Learned estimates of DFT results for real and hypothetical materials (not simulated directly):

Calculations on P₆H₈AuN₃ (C2/m, #12) with ML-r²SCAN+rVV10 shifted to the HSE06 gap yield a direct absorption at 589 nm of 0.0 per μm.